- CdSc2S4 in Imma, no. 74: ML-r2SCAN+rVV10 (remark: without LO-TO splitting) highest optical phonon frequency at Γ 376 1/cm
- Nd3AgSiSe7 in P63: ML-r2SCAN+rVV10 (remark: without LO-TO splitting) highest optical phonon frequency at Γ 437 1/cm
- TlMo3Se3 in P6_3/m, no. 176: ML-DFT-r2SCAN (remark: without LO-TO splitting) highest optical phonon frequency at Γ 304 1/cm
- Fr4TlF5 in Pmn2_1, no. 31: ML-r2SCAN0 (remark: without LO-TO splitting) highest optical phonon frequency at Γ 297 1/cm
- KPTeS6 in P312, no. 149: ML-DFT-HSE06 (remark: without LO-TO splitting) highest optical phonon frequency at Γ 501 1/cm
- ZnScYO4 in P2/m, no. 10: ML-DFT-r2SCAN (remark: without LO-TO splitting) highest optical phonon frequency at Γ 666 1/cm
- ScSiSe in P4/nmm: ML-PBEsol+U (remark: without LO-TO splitting) highest optical phonon frequency at Γ 340 1/cm
- niobium oxide phosphate in Pnma, no. 62: ML-DFT-HSE06 (remark: without LO-TO splitting) highest optical phonon frequency at Γ 1228 1/cm
- ZnC6H2O4N2·2H2O in P-1, no. 2: ML-r2SCAN+rVV10 (remark: without LO-TO splitting) highest optical phonon frequency at Γ 3546 1/cm
- Gd6Mg2CO in Cmmm, no. 65: ML-DFT-r2SCAN (remark: without LO-TO splitting) highest optical phonon frequency at Γ 439 1/cm
- SrY3HfN5 in P3m1, no. 156: ML-DFT-r2SCAN (remark: without LO-TO splitting) highest optical phonon frequency at Γ 644 1/cm
- La4Y2Zn3O12 in P-1, no. 2: ML-DFT-r2SCAN (remark: without LO-TO splitting) highest optical phonon frequency at Γ 623 1/cm
- NiI2 in R-3m: ML-r2SCAN+U+rVV10 (remark: without LO-TO splitting) highest optical phonon frequency at Γ 190 1/cm
- Ta5Ga3 in I4/mcm, no. 140: ML-DFT-r2SCAN (remark: without LO-TO splitting) highest optical phonon frequency at Γ 294 1/cm
- BaCaPtO3 in C2/m: ML-DFT-r2SCAN (remark: without LO-TO splitting) highest optical phonon frequency at Γ 647 1/cm
- K3CuBiSbSe5 in P-1, no. 2: ML-DFT-r2SCAN (remark: without LO-TO splitting) highest optical phonon frequency at Γ 209 1/cm
- LiY2SbO6 in R3, no. 146: ML-PBEsol+U (remark: without LO-TO splitting) highest optical phonon frequency at Γ 672 1/cm
- cobalt triarsenide in Im-3, no. 204: ML-DFT-r2SCAN (remark: without LO-TO splitting) highest optical phonon frequency at Γ 316 1/cm
- Bi4GeTe7 in P-3m1, no. 164: ML-r2SCAN+rVV10 (remark: without LO-TO splitting) highest optical phonon frequency at Γ 155 1/cm
- PdPO4·H2O in C2/c, no. 15: ML-DFT-r2SCAN (remark: without LO-TO splitting) highest optical phonon frequency at Γ 3323 1/cm
- CrHfNbO6 in P42nm: ML-r2SCAN+U (remark: without LO-TO splitting) highest optical phonon frequency at Γ 826 1/cm
- CrP4O12 in P-1, no. 2: ML-r2SCAN+U (remark: without LO-TO splitting) highest optical phonon frequency at Γ 1282 1/cm
- TmMoO4 in C2/c, no. 15: ML-r2SCAN+U (remark: without LO-TO splitting) highest optical phonon frequency at Γ 812 1/cm
- RbVF3 in P63/mmc: ML-r2SCAN0 (remark: without LO-TO splitting) highest optical phonon frequency at Γ 524 1/cm